Os$_8$Ti (Fmmm, No. 69) by ML-r²SCAN, from the Fermi surface => ⟨ω$_p$⟩ 5.56 eV
ZnHf$_3$ (C2/m, No. 12) by ML-r2SCAN meta-GGA => plasma energy ħω_p 3.12 eV
Pd4Sb (Immm) by ML-r2SCAN meta-GGA => plasma energy ħω_p 5.13 eV
AuSnFe$_6$Zr$_4$ (P4/mmm, No. 123) by ML-r2SCAN meta-GGA => plasma energy ħω_p 2.89 eV
Zr$_3$Mg$_2$N$_5$ (P6$_3$/mmc, No. 194) by ML-r2SCAN meta-GGA => plasma energy ħω_p 2.13 eV
SnPt$_9$Mn$_2$ (P4/mmm, No. 123) by ML-r2SCAN meta-GGA => plasma energy ħω_p 4.24 eV
Pt$_3$RhBa$_8$ (Pm, No. 6) by ML-r²SCAN+rVV10 => plasma energy ħω_p 1.90 eV
Au$_2$W$_3$PdReFe$_3$ (P6/mmm, No. 191) by ML-r2SCAN meta-GGA => plasma energy ħω_p 2.91 eV
Sc2Pt4Sn3Si (P4/mmm) by ML-r2SCAN meta-GGA => plasma energy ħω_p 4.17 eV
GaSc$_2$Pt$_6$ (Fm$\bar{3}$m, No. 225) by ML-r2SCAN meta-GGA => plasma energy ħω_p 3.24 eV
SnCuSbS$_4$ (Imma, No. 74) by ML-r²SCAN, from the Fermi surface => ⟨ω$_p$⟩ 1.63 eV
NaMgZrAl3 (R-3m) by ML-r²SCAN, from the Fermi surface => ⟨ω$_p$⟩ 3.23 eV